Values estimated by a neural network for possibly hypothetical materials:

We ran ML-DFT (r2SCAN) on RhAu<sub>4</sub>Ga<sub>3</sub> (C2/m) and found that its compression modulus is 125 GPa.

When Zr<sub>5</sub>O<sub>3</sub> (Cmc2<sub>1</sub>) is calculated with ML-DFT (r2SCAN), the compression modulus is 172 GPa.

When Li<sub>4</sub>Al<sub>8</sub>Tl<sub>2</sub>In<sub>5</sub>Ag (P-31m) is calculated with ML-DFT (r2SCAN), the compression modulus is 48.3 GPa.

We ran ML-r2SCAN+rVV10 on K<sub>2</sub>Ni<sub>2</sub>Se<sub>5</sub> (C2/c) and found that its compression modulus is 28.9 GPa.

When Pd<sub>2</sub>RhSn (I-4m2) is calculated with ML-r2SCAN+rVV10, the compression modulus is 196 GPa.

When LaLu2ZnFe2Ni2O12 (P-6m2) is calculated with ML-r2SCAN+U, the compression modulus is 184 GPa.

When Ta3Al4Cr3Co2N2 (I4mm) is calculated with ML-DFT (r2SCAN), the compression modulus is 193 GPa.

We ran ML-r2SCAN+rVV10 on GeSeS (Pca2<sub>1</sub>) and found that its compression modulus is 20.2 GPa.

When Hf<sub>3</sub>Ti<sub>2</sub>Cr<sub>6</sub>O<sub>13</sub> (I4) is calculated with ML-DFT (r2SCAN), the compression modulus is 166 GPa.

We ran ML-DFT (r2SCAN) on Lu<sub>3</sub>In (P6<sub>3</sub>/mmc) and found that its compression modulus is 57 GPa.

We ran ML-DFT (r2SCAN) on La<sub>2</sub>MnSe<sub>4</sub> (Fd-3m) and found that its compression modulus is 51.2 GPa.

When TaVO<sub>5</sub> (Cm) is calculated with ML-DFT (r2SCAN), the compression modulus is 91 GPa.

When Ti<sub>6</sub>Pb<sub>2</sub>O (I4/mmm) is calculated with ML-DFT (r2SCAN), the compression modulus is 118 GPa.

We ran ML-r2SCAN+rVV10 on LaYAg<sub>2</sub>Sb<sub>4</sub> (P4mm) and found that its compression modulus is 70 GPa.

We ran ML-DFT (r2SCAN) on ScZr<sub>2</sub>SiPt<sub>4</sub> (Cm) and found that its compression modulus is 180 GPa.

When Ca<sub>3</sub>Sr<sub>2</sub>Au<sub>4</sub>Zn<sub>2</sub> (P-3m1) is calculated with ML-r2SCAN+rVV10, the compression modulus is 44.4 GPa.

We ran ML-DFT (r2SCAN) on Na3GaO3 (P21/c) and found that its compression modulus is 60 GPa.

When Ba32Ta5P5N38 (C2/m) is calculated with ML-DFT (r2SCAN), the compression modulus is 66 GPa.

When HfTi6TaN8 (Fm-3m) is calculated with ML-DFT (PBEsol), the compression modulus is 304 GPa.

We ran ML-DFT (r2SCAN) on In7CuSe8 (P63mc) and found that its compression modulus is 27.8 GPa.

We ran ML-DFT (r2SCAN) on Hf<sub>4</sub>Zr<sub>14</sub>Ag<sub>3</sub>N<sub>11</sub> (Cc) and found that its compression modulus is 185 GPa.

We ran ML-DFT (r2SCAN) on Ca<sub>3</sub>Th<sub>3</sub>GaB<sub>6</sub>N<sub>13</sub> (Pmn2<sub>1</sub>) and found that its compression modulus is 152 GPa.

We ran ML-DFT (r2SCAN) on Y<sub>2</sub>Ho<sub>6</sub>Ga<sub>10</sub>Pd<sub>3</sub> (Imm2) and found that its compression modulus is 87 GPa.

We ran ML-DFT (r2SCAN) on Ca3Sc9Ti15N25 (P6/mmm) and found that its compression modulus is 225 GPa.